{"formula": "Na4LiF5", "sg": "I4/m", "xc": "ML-r²SCAN+rVV10", "elastic stiffness C13 [GPa]": 29}
{"formula": "Rh3Zn2Ge", "sg": "P-3m1", "xc": "ML-r²SCAN", "elastic stiffness C13 [GPa]": 136}
{"formula": "Sr2H3I", "sg": "P-3m1", "xc": "ML-r²SCAN", "elastic stiffness C13 [GPa]": 16}
{"formula": "La2PtSi2", "sg": "C2/m", "xc": "ML-r²SCAN", "elastic stiffness C13 [GPa]": 53}
{"formula": "Zr5GeSb2", "sg": "I4/mcm", "xc": "ML-r²SCAN", "elastic stiffness C13 [GPa]": 65}
{"formula": "TlMnP3O9", "sg": "Pnma", "xc": "ML-r²SCAN+U", "elastic stiffness C13 [GPa]": 28}
{"formula": "Ti5MgGa4", "sg": "P4/mmm", "xc": "ML-r²SCAN", "elastic stiffness C13 [GPa]": 81}
{"formula": "SrAuZn4", "sg": "P6/mmm", "xc": "ML-r²SCAN", "elastic stiffness C13 [GPa]": 42}
{"formula": "Sc3PN5", "sg": "I4/mcm", "xc": "ML-r²SCAN", "elastic stiffness C13 [GPa]": 124}
{"formula": "KMnCl3", "sg": "P63cm", "xc": "ML-r²SCAN+U+rVV10 and HSE06", "elastic stiffness C13 [GPa]": 14}
{"formula": "Si4CaPd5", "sg": "P4/nmm", "xc": "ML-r²SCAN", "elastic stiffness C13 [GPa]": 106}
{"formula": "ZnSb2Te", "sg": "R3m", "xc": "ML-r²SCAN+rVV10", "elastic stiffness C13 [GPa]": 23}